Predictions of a model fitted to DFT (not simulated directly)

Calculations on the ScNi/CdS(10-10) metal-semiconductor junction with ML-DFT (r2SCAN) yield an interfacial energy of -1.4 J/m².

With ML-r2SCAN+rVV10, we obtain for AgAl2NpSe2Br6 (space group P-1) a m_e* of 25 m0.

Calculations on YAsO4 (space group C2/m) with ML-DFT (r2SCAN) (remark: without LO-TO splitting) yield a top zone-centre optical mode of 930 cm⁻¹.

Calculations on the GaAs1−xSbx (x = 0.3125)/Al0.125Ga0.875As0.75Sb0.25 heterojunction (substrate: GaAs(001)) with ML-HSE06 + SOC (remark: this method failed a lab check) yield a CBM of the second layer relative to the first layer of 0.1 eV.